Al₅AsSr₆ (Cmmm) by ML-r²SCAN -> minimum reflectance of the dip 45 %
BiGe₂La₄ (Cmcm) by ML-r²SCAN -> minimum reflectance of the dip 40 %